Machine-learning estimates, not calculations

compound; symmetry; case; theory; result
wurtzite GaN; P63mc; B on Ga's site next to interstitial Cl; ML-HSE06; Eb (B_Ga× + Clᵢ× -> (B_Ga–Clᵢ)×, > 0 is attractive) 1.31 eV
HfZrO4; Pc; W on Hf's site next to a vacancy of Hf, an ordered alloy; ML-estimated HSE06; Eb (EF at the CBM, > 0 is attractive) -1.49 eV